However they are worded, all statements below give machine-learned estimates of the named method's results, not calculations or measurements. Some random noise has been added.

ML-predicted r2SCAN segregation energy per atom (most stable interface position minus a position inside the semiconductor) for a single Pt interstitial at the interface that Ge(111) forms with NiSi2 (remark: an idealized interface): -1.6 eV.
With ML-predicted HSE06, the defect-defect binding energy for the nearest-neighbour pair of a single W interstitial and Bi at a site normally held by Si in SiC (P63mc) (remark: all defects neutral) is 0.5 eV.
Property: dopant segregation energy; system: the Pt2Si (ThH2 type)/Si(110) interface with interstitial Al (remark: an idealized interface); ML-predicted r2SCAN value: about -2.9 eV.
If ML-predicted HSE06 is used for Pt on the Si sublattice with one H atom in place of a host C atom as its nearest neighbour in SiC (F-43m) (remark: all defects neutral), the resulting binding energy is about 3.66 eV.
Question: For the Fe(110)/rock salt-type CaO(001) boundary decorated with 8.8 atoms/nm² of Cr (remark: this method failed a lab check: a work of adhesion's change between two substrates), what is the interfacial work of separation in ML-predicted r2SCAN+rVV10? Answer: 2.1 J/m².
In ML-predicted HSE06, the defect-pair binding energy associated with a single Cd atom replacing Ga and Au at a site normally held by Ga on neighbouring sites in Ga2O3 (C2/m) (remark: all defects neutral) is 0.9 eV.
The value we adopt for the ML-predicted r2SCAN segregation energy per dopant atom of a single Nb interstitial at the buried interface of Ba-covered Si(001) (remark: an idealized interface) is -1.0 eV.
This section concerns an extra Cr atom between lattice sites attached to the In4V complex in Si, whose interstitial binding energy (relative to the existing neutral cluster and a distant neutral interstitial, positive if bound) in ML-predicted HSE06 is 0.9 eV.
This section concerns the Ni3Si/Ge(111) interface with a substitutional N atom (remark: an idealized interface), whose bulk-to-interface transfer energy (dopant energy at the best interface site minus that in the semiconductor) in ML-predicted r2SCAN is about -1.7 eV.
The ML-predicted r2SCAN+rVV10 value of the relaxed separation work for corundum-type Ga2O3(0001) coated with Ni(111), with an amount of B equivalent to 0.31 ML at the boundary (remark: this method failed a lab check: a work of adhesion's change between two substrates) is about 3.5 J/m².
For a system consisting of a film of Cu(001) on α-MoB-type MoB(112) with 7.8e14 atoms/cm² of F at the interface (remark: not checked against measurements), the ML-predicted r2SCAN relaxed work of separation (impurity left on the energetically preferred surface) is about 1.2 J/m².
